Surrogate-model predictions for real and hypothetical materials (not first-principles results):

compound & space group & theory & CIE 1976 lightness \\
\hline
Au6 Bi2 O1 & C2/m & ML-r2SCAN & 80.4 \\